Values estimated by a neural network for real and hypothetical materials (not first-principles results)

MgSr2S3 (Cmc21) / ML-r²SCAN / predicted smallest direct gap 3.35 eV
SrCa2Al2Ge2 (Immm) / ML-r²SCAN / ρλ along the most favorable axis 23.9 ×10⁻¹⁶ Ω m²
CaLaAgSe2S (Cmcm), V_Ag / ML-r2SCAN+rVV10 with HSE06 band edges (remark: further charges may be stable) / (0/+) defect level below the bottom of the conduction band 1.99 eV
CsTcO4 (P1) / ML-r2SCAN with spin–orbit coupling / VB spin splitting 0.81 meV
CuNiFeKrS4 (P21/m) / ML-r2SCAN+rVV10 / cohesive energy including spin-orbit coupling 3.76 eV atom⁻¹
Ta5HfC6 (C2/m) / ML-r²SCAN / max. plasma freq. 7.15 eV
Co4PdAs5 (P4/mmm) / ML-r²SCAN / ρλ 13.6 ×10⁻¹⁶ Ω m²
zinc hexafluorogermanate (ZnGeF6) (P312) / ML-r²SCAN / hole effective mass along the c axis 4.3 mₑ